Predictions of a model fitted to DFT for materials that may not exist.

[ML-r²SCAN] Mg2Cu/AlGaN2 (0001) Schottky contact: interface energy = 0.62 J/m²
[ML-HSE06 with spin–orbit coupling] interface of MgSe0.75S0.25 with Al0.5625Ga0.4375As0.125Sb0.875, coherently strained to (001)-oriented InP0.75Sb0.25 (remark: this method failed a lab check): electron barrier from the first layer into the second = 0.19 eV
[ML-r²SCAN] Ir10Cu2Au16Be12Hg2Al3 (space group Cm, monoclinic): bulk modulus = 171 GPa
[ML-r²SCAN] KAl11O16F2 (space group R-3m, rhombohedral): formation energy = -3.28 eV/atom